Surrogate-model predictions

Task: estimate the ML-estimated r²SCAN+rVV10 result for Pt(100) (Fm3̄m) deposited on PbI₂(0001) (P6₃mc) (remark: this method failed a lab check: work of separation).
Answer: work of interfacial separation 0.9 J/m²

Task: estimate the ML-estimated r²SCAN+rVV10 result for Cmcm V2B3(010) on P63/mmc Tm(0001).
Answer: work of interfacial separation 3.6 J/m²

Task: estimate the ML-estimated r²SCAN+rVV10 result for MgPd(100) (Pm3̄m) deposited on InSb(110) (F4̄3m) (remark: this method failed a lab check: work of separation).
Answer: work of interfacial separation 2.1 J/m²

Q: What does ML-estimated r²SCAN+rVV10 give for HfGe₂(010) (Cmcm) deposited on Ge(100) (Fd3̄m) (remark: this method failed a lab check: work of separation)?
A: The work of interfacial separation is 1.8 J/m².

Task: estimate the ML-estimated r²SCAN+rVV10 result for Co(110) (Fm3̄m) deposited on Cu₃VS₄(110) (P4̄3m) (remark: this method failed a lab check: work of separation).
Answer: work of interfacial separation 2.1 J/m²

Task: estimate the ML-estimated r²SCAN+rVV10 result for P4/mmm MnIr(112) on P4mm BaTiO3(100) (remark: this method failed a lab check: work of separation).
Answer: work of interfacial separation 1.9 J/m²

Task: estimate the ML-estimated r²SCAN+rVV10 result for ZrTe(112̄0) (P6̄m2) deposited on Si₃N₄(0001) (P6₃/m) (remark: this method failed a lab check: work of separation).
Answer: work of interfacial separation 2.6 J/m²

Task: estimate the ML-estimated r²SCAN+rVV10 result for Zr₃Al₃C₅(0001) (P6₃/mmc) deposited on PdHg(101) (P4/mmm).
Answer: work of interfacial separation 2.7 J/m²

Task: estimate the ML-estimated r²SCAN+rVV10 result for Lu(101̄0) (P6₃/mmc) deposited on CuAlSe₂(103) (I4̄2d) (remark: this method failed a lab check: work of separation).
Answer: work of interfacial separation 2.4 J/m²

Task: estimate the ML-estimated r²SCAN+rVV10 result for P21/m Pt6Si5(001) on Pmc21 AlGaN2(010) [wurtzite (10-10)] (remark: this method failed a lab check: work of separation).
Answer: work of interfacial separation 2.2 J/m²

Q: What does ML-estimated r²SCAN+rVV10 give for AlGaN₂(010) (Pmc2₁) [wurtzite (10-10)] deposited on SrCaGe(100) (Pnma)?
A: The work of interfacial separation is 1.8 J/m².

Q: What does ML-estimated r²SCAN+rVV10 give for BaZnO₂(011̄2) (P3₁21) deposited on Ba₂PbO₄(001) (I4/mmm)?
A: The work of interfacial separation is 1 J/m².

Q: What does ML-estimated r²SCAN+rVV10 give for TiN(100) (Fm3̄m) deposited on RbN₃(112) (I4/mcm) (remark: this method failed a lab check: work of separation)?
A: The work of interfacial separation is 0.7 J/m².

Task: estimate the ML-estimated r²SCAN+rVV10 result for YB₁₂(110) (Fm3̄m) deposited on Pd₄S(100) (P4̄2₁c).
Answer: work of interfacial separation 3.6 J/m²

Task: estimate the ML-estimated r²SCAN+rVV10 result for TmAu(111) (Pm3̄m) deposited on Bi₂GeTe₄(0001) (R3̄m) (remark: this method failed a lab check: work of separation).
Answer: work of interfacial separation 1.8 J/m²

Task: estimate the ML-estimated r²SCAN+rVV10 result for P63/mmc PtSb(10-11) on P21/c NdPO4(010) (remark: this method failed a lab check: work of separation).
Answer: work of interfacial separation 0.5 J/m²

Q: What does ML-estimated r²SCAN+rVV10 give for P4/mmm CoPt(001) on I-4 Cu2ZnGeTe4(001) (remark: this method failed a lab check: work of separation)?
A: The work of interfacial separation is 2.9 J/m².

Task: estimate the ML-estimated r²SCAN+rVV10 result for PtAl(110) (P2₁3) deposited on AlAs(110) (F4̄3m) (remark: this method failed a lab check: work of separation).
Answer: work of interfacial separation 1.8 J/m²

Q: What does ML-estimated r²SCAN+rVV10 give for SiO₂(110) (I4̄2d) deposited on RbTmO₂(101̄4) (R3̄m)?
A: The work of interfacial separation is 1.6 J/m².

Task: estimate the ML-estimated r²SCAN+rVV10 result for P63/mmc Ru(0001) on P6/mmm BaAg5(10-10).
Answer: work of interfacial separation 2.6 J/m²

Q: What does ML-estimated r²SCAN+rVV10 give for Ca₂Al₂O₅(010) (Ima2) deposited on LaYO₃(001) (Pnma)?
A: The work of interfacial separation is 1.8 J/m².

Task: estimate the ML-estimated r²SCAN+rVV10 result for BaS₃(101) (P4̄2₁m) deposited on Th₂N₂Te(101) (I4/mmm).
Answer: work of interfacial separation 0.8 J/m²

Task: estimate the ML-estimated r²SCAN+rVV10 result for CsO(011) (Immm) deposited on PtS(001) (P4₂/mmc).
Answer: work of interfacial separation 0.4 J/m²

Task: estimate the ML-estimated r²SCAN+rVV10 result for Fe(110) on Y2Si2O7(111) (thortveitite structure) (remark: this method failed a lab check: a work of adhesion's change between two substrates).
Answer: work of separation (WoS) 1.1 J/m²